Approximate values from a learned model for materials that may not exist.

[ML-DFT (r2SCAN)] orthorhombic DyCsTe2 (P212121): high-frequency dielectric constant = 5.8
[ML-hybrid DFT (HSE06)] tetragonal Rb2TlInO4 (I-4): high-frequency dielectric constant = 3.5
[ML-PBEsol+U] rhombohedral Sr7Ti2W2O17 (R-3c): high-frequency dielectric constant = 4.8
[ML-DFT (r2SCAN)] orthorhombic Cs3ReO5 (Cmcm): high-frequency dielectric constant = 3.2